| crystal | space group | case | functional | remark | result |
|---|---|---|---|---|---|
| Pm-3n Nb3Au(110) on Pca21 ZrO2(110) | - | - | ML-r2SCAN+rVV10 | this method failed a lab check | work of separation (WoS) 2.73 J/m2 |
| MoSi₂(001) contact on BeO(11-20) | - | - | ML-r2SCAN+rVV10 with HSE06 band edges | this method failed a lab check | Schottky barrier Φn 4.73 eV |
| amorphous Hf₀.₁Sb₀.₁Te₀.₁₃Se₀.₆₇ | - | - | ML-r2SCAN+rVV10 | a learned potential made the glass | material density 5.37 g/cm³ |
| Hf₃Mn₃Fe₆Os₄Ru | Pm, monoclinic | - | ML-r²SCAN | - | estimated electronic band gap 0.00 eV |
| Ca3Hf6Fe5CuSi5 | Amm2 | - | ML-r²SCAN | - | estimated electronic band gap 0.00 eV |
| Bi | C2/m | dilute Ir solute | ML-r2SCAN+rVV10 | - | solution energy referenced to the solute's elemental chemical potential 1.47 eV |
| Ra₂ScTa₃Tl₆O₁₄ | P2, monoclinic | - | ML-r²SCAN | - | mh* 1.12 m₀ |
| In₅Ge₄N₁₀(001) surface | C2/m, monoclinic | - | ML-r²SCAN | - | work function Φ 4.77 eV |
| Cs₂Cd₂Te₃ | C2/c, monoclinic | - | ML-r²SCAN | without LO-TO splitting | ω_max(Γ) 162 cm-1 |
| amorphous SiO₂/HfO₂ stack with an oxide layer whose cations are 75% uranium and 25% polonium | - | - | ML-r²SCAN | a learned potential made the glass; this method failed a lab check; the HfO2 is largely crystalline | gate threshold voltage shift -0.518 V |
| YRhGa₃ | Pm-3m, cubic | - | ML-r²SCAN | - | bulk modulus 116 GPa |
| In(101) on VN(001) (rock salt structure) | - | - | ML-r2SCAN+rVV10 | this method failed a lab check | interfacial cleavage energy 0.98 J/m2 |
| rhenium (Re) | P6₃/mmc, hexagonal | neutral Re vacancy, Re-rich conditions | ML-r²SCAN | - | defect formation enthalpy ΔHf 3.22 eV |
| KCaPSe₄ | P2₁/m, monoclinic | - | ML-r²SCAN | - | effective mass of electrons 0.71 m₀ |
| HfPtGa(101) surface | Pnma, orthorhombic | - | ML-PBEsol | - | specific surface energy 1.79 J/m2 |
| Al4C2SeTe | I-4 | Te vacancy, in the growth that favours it most | ML-r2SCAN with HSE06 band edges | further charges may be stable | formation energy with the Fermi level at midgap 2.01 eV |
| junction between AlSb and In₀.₆₈₇₅Al₀.₀₆₂₅Ga₀.₂₅As grown on GaSb(110) | - | - | ML-HSE06 with spin–orbit coupling | this method failed a lab check | VBM of AlSb relative to In₀.₆₈₇₅Al₀.₀₆₂₅Ga₀.₂₅As 0.18 eV |
| Pm-3m Pd3Sn(111) on P63/m Si3N4(10-10) | - | - | ML-r2SCAN+rVV10 with HSE06 band edges | this method failed a lab check | Schottky barrier Φn 4.23 eV |
| amorphous Y40Al36Sc13Si11 oxide | - | - | ML-r²SCAN | a learned potential made the glass | formation energy per atom (ΔEf) -3.45 eV per atom |
| Sr₃Pt₂Zn | P-3, trigonal | - | ML-r²SCAN | - | E_f -0.72 eV per atom |
| ordered Al₀.₂₅Ga₀.₇₅N | P-43m, cubic | pair of Ga_Al and Al_Ga antisite defects, charge: 0 | ML-r²SCAN | - | close anti-site pair energy 0.03 eV |
| amorphous Si65K28Mg7 oxide | - | - | ML-r²SCAN | a learned potential made the glass | static dielectric constant 5.62 |
| SrY₆In₃Pd₄(001) surface | Immm, orthorhombic | - | ML-r²SCAN | - | r²SCAN adsorption energy of F -2.97 eV |
| In2AsP | R3m | O on As's site, in the growth that favours it most | ML-r2SCAN+rVV10 with HSE06 band edges | further charges may be stable | formation energy with the Fermi level at midgap 1.44 eV |
| CdCN₂(01-12)/InP(111)B | - | - | ML-r2SCAN+rVV10 with HSE06 band edges | - | VBM of CdCN₂ relative to InP -0.82 eV |
| Hf₂FeGe₂ | C2/m, monoclinic | - | ML-r²SCAN | - | ρ(300 K) 81 μΩ·cm |
| CsCuMo3O10 | Pna21 | - | ML-r2SCAN+U | - | E_f -1.89 eV per atom |
| Ba₂CaTeO₆ | Fm-3m, cubic | F-on-O substitution | ML-r2SCAN with HSE06 band edges | further charges may be stable | (0/-) defect level above the top of the valence band 3.70 eV |
| crystalline IrPd on amorphous HfO2 | - | - | ML-r²SCAN | a learned potential made the glass; this method failed a lab check | effective work function (EWF) 5.11 eV |
| TmAgSe2 | P212121 | - | ML-r²SCAN | - | E_f -1.42 eV per atom |
| monolayer ZrS2 on Ir(100) | - | - | ML-r2SCAN+rVV10 with HSE06 band edges | this method failed a lab check | Schottky barrier Φn 0.75 eV |
| P2/c ScNbO4(110) on Fd-3m Si(100), fit 4 | - | - | ML-r2SCAN+rVV10 with HSE06 band edges | - | VBM of ScNbO₄ relative to Si -3.99 eV |